Approximate values from a learned model (not calculations)

Calculations on DyB3O6 (C2/c) (at 300 K) with ML-r²SCAN yield a frequency below which heat is carried (90%) of 602 cm-1. With ML-r²SCAN, we obtain for Ca5Y2Lu3P5O5 (P3m1) (at 300 K) a frequency below which heat is carried (90%) of 182 cm-1. With ML-r²SCAN+U, we obtain for yttrium niobium oxide (YNbO3) (Cc) (300 K) a frequency below which heat is carried (90%) of 172 cm-1. With ML-r²SCAN, we obtain for Ge3SiTe5 (P21/c) (300 K) a frequency below which heat is carried (90%) of 77 cm-1. With ML-r²SCAN, we obtain for ordered Mg0.2Zn0.8O (P3m1) (300 K) a frequency below which heat is carried (90%) of 180 cm-1. Calculations on HgZnSeS (P3m1) (at 300 K) with ML-r²SCAN yield a frequency below which heat is carried (90%) of 106 cm-1. Calculations on potassium holmium calcium fluoride (KHoCaF6) (P21/m) (300 K) with ML-r²SCAN yield a frequency below which heat is carried (90%) of 192 cm-1. Calculations on Ca2CrSbO8 (Cmmm) (300 K) with ML-r²SCAN+U yield a frequency below which heat is carried (90%) of 227 cm-1.